Estimates, from a fitted model

ML-estimated formation enthalpy [eV/atom]:
zinc oxide (Zn3O4), -1.50
Na3I2Bi3O11, -1.15
CaAlTiO4F, -3.49
intermetallic Al1.67HfZn1.33, -0.46
manganese copper sulfide (Mn3Cu2S8) (C2/m, no. 12), -0.63
hafnium zirconium bromide (Hf0.05Zr0.95Br2.87), -1.63
H7FeO4 (P-43n, no. 218), -1.04
europium silver fluoride (EuAg3F6), -2.25